Surrogate-model predictions

compound & symmetry & system & functional & remark & result \\
\hline
4H-SiC & P63mc & Co on C's site next to Si on C's site & ML-predicted HSE06 hybrid DFT & - & binding energy (positive if they attract) (Co_C(-1) + Si_C(0) → Co_C–Si_C(-1)) 0.13 eV \\
monoclinic O$_{2}$Zr & No. 14 & O–Sr complex (O$_{i}$–Sr$_{Zr}$) & ML-predicted HSE06 hybrid DFT & - & binding energy (positive if they attract) (between neutral defects) 1.5 eV \\
BN & F-43m & Mg on B's site next to a vacancy of N & ML-HSE06 hybrid DFT & - & binding energy (positive if they attract) (Mg_B(-1) + v_N(+1) → Mg_B–v_N(0)) 3.03 eV \\
Ga$_{2}$O$_{3}$ & No. 12 & interstitial Si diffusion, β-phase, charge state 0 & estimated HSE06 hybrid DFT & - & migration barrier 0.62 eV \\
Ge-I & - & Te–O complex (Te$_{Ge}$–O$_{Ge}$) & surrogate HSE06 hybrid DFT & - & binding energy (positive if they attract) (O_Ge(-2) + Te_Ge(+2) → O_Ge–Te_Ge(0)) 2.25 eV \\
zinc-blende GeSi & - & Cu–Cr complex (Cu$_{i}$–Cr$_{Ge}$), an ordered alloy & ML-estimated HSE06 hybrid DFT & shallow levels aren't counted & transition level above valence band (+1/-1) 0.97 eV \\
zinc-blende InP & - & S–Ca complex (S$_{P}$–Ca$_{In}$) & estimated HSE06 hybrid DFT & - & binding energy (positive if they attract) (Ca_In(-1) + S_P(+1) → Ca_In–S_P(0)) 0.64 eV \\
HfO$_{4}$Zr & No. 7 & interstitial Fe diffusion, ordered ferroelectric, charge state +1 & ML-predicted r2SCAN meta-GGA & - & migration barrier 1.92 eV \\
wurtzite GaN & No. 186 & Y–Sc complex (Y$_{Ga}$–Sc$_{Ga}$) & surrogate HSE06 hybrid DFT & - & binding energy (positive if they attract) (between neutral defects) 0 eV \\
cubic Y2O3 & Ia-3 & Na on Y's site next to Zr on Y's site & ML-predicted HSE06 hybrid DFT & shallow levels aren't counted & transition level above valence band (+1/0) 0.75 eV \\
monoclinic HfO$_{2}$ & No. 14 & Zr–Te complex (Zr$_{Hf}$–Te$_{O}$) & ML-HSE06 hybrid DFT & shallow levels aren't counted & transition level above valence band (+2/0) 2.01 eV \\
MgO & Fm-3m & Na on Mg's site next to interstitial Cr & ML-HSE06 hybrid DFT & - & binding energy (positive if they attract) (Na_Mg(-1) + Cr_i(+3) → Na_Mg–Cr_i(+2)) 1.57 eV \\